Task: estimate the ML-r²SCAN result for NbGaCa2O6 [P2_1/c, monoclinic].
Answer: max. phononic bandgap width 98 cm-1

Q: What does ML-r²SCAN give for GaInMgSeS3 [P1, triclinic]?
A: The vibrational part of the static dielectric constant is 3.11.

Task: estimate the ML-r²SCAN result for In6IrSr [P4/mmm, tetragonal].
Answer: imaginary dielectric function ε_2 (interband only) at 2 eV 20.5

Task: estimate the ML-r²SCAN+U result for CuCr3Fe4O16 [Pm, monoclinic].
Answer: volume scaling exponent of the magnetic moment 0.08